Machine-learning estimates, not calculations

{"compound": "ZnTe", "space_group": "F-43m", "system": "S hopping via vacancies, zinc-blende, on Te's site, paired with a vacancy of Te, charge +2", "method": "surrogate r2SCAN", "diffusion barrier [eV]": 1.45}
{"compound": "zinc-blende ZnSe", "system": "Ga on Zn's site next to La on Zn's site", "method": "ML-estimated HSE06", "binding energy (positive if they attract) (between neutral defects) [eV]": 0.52}
{"compound": "wurtzite AlN", "space_group": "P63mc", "system": "S_N-Ta_Al complex", "method": "ML-predicted HSE06", "remark": "shallow levels aren't counted", "depth of the +3/+2 level below the CBM [eV]": 2.93}
{"compound": "zinc-blende InP", "space_group": "F-43m", "system": "substitutional gallium on the indium sublattice beside substitutional barium on the indium sublattice", "method": "ML-predicted HSE06", "binding energy (positive if they attract) (Fermi level at the valence band's top) [eV]": 0.35}
{"compound": "α-Al2O3", "system": "extra O atom between lattice sites paired with Zn substituting for Al at nearest-neighbour distance", "method": "ML-estimated HSE06", "remark": "shallow levels aren't counted", "thermodynamic charge transition level (-1/-3) from the valence band [eV]": 4.65}
{"compound": "β-Si3N4", "space_group": "P63/m", "system": "In_Si-Ti_Si pair", "method": "ML-estimated HSE06", "remark": "shallow levels aren't counted", "transition level above valence band (-1/-2) [eV]": 4.24}
{"compound": "Hf0.5Zr0.5O2 in hafnia's polar orthorhombic form, with Hf and Zr in alternate (001) planes", "system": "La on Zr's site next to P on Zr's site", "method": "ML-HSE06", "remark": "shallow levels aren't counted", "ε(+2/+1) − E_V [eV]": 0.38}
{"compound": "tetragonal ZrO2", "system": "Ar interstitial carrying total charge 0", "method": "ML-HSE06", "hopping barrier for long-range diffusion [eV]": 1.17}
{"compound": "ferroelectric orthorhombic HfO2", "system": "Be on Hf's site next to a vacancy of Hf", "method": "surrogate HSE06", "remark": "shallow levels aren't counted", "0/-1 ionization level above the VBM [eV]": 1.58}
{"compound": "SiC", "system": "In_int in charge state +3, 3C", "method": "ML-HSE06", "migration barrier [eV]": 3.53}
{"compound": "Ge", "system": "0 state of Ge-site Pd with an adjacent Ge vacancy, diamond-cubic", "method": "ML-HSE06", "migration barrier [eV]": 0.98}
{"compound": "beta-Ga2O3", "space_group": "C2/m", "system": "nearest-neighbor pair of Re replacing a Ga atom and Li on the Ga site", "method": "surrogate HSE06", "remark": "shallow levels aren't counted", "transition level above valence band (+2/+1) [eV]": 1.64}
{"compound": "orthorhombic Si2N2O", "system": "Mo on Si's site next to Se on O's site", "method": "ML-predicted HSE06", "binding energy at E_F = the valence band's top [eV]": -0.21}
{"compound": "cubic GaSb", "system": "single Re atom replacing Ga next to the K_i defect", "method": "surrogate HSE06", "remark": "shallow levels aren't counted", "charge transition level (+2/+1) below the conduction band minimum [eV]": 0.73}
{"compound": "silicon", "system": "nearest-neighbour configuration of the Mg-on-Si substitution and Al at a site normally held by Si", "method": "ML-HSE06", "binding energy in the neutral charge state [eV]": 1.33}
{"compound": "wurtzite ZnO", "system": "C substituting for O directly beside the Fe interstitial", "method": "estimated HSE06", "remark": "shallow levels aren't counted", "transition level above valence band (+2/+1) [eV]": 1.4}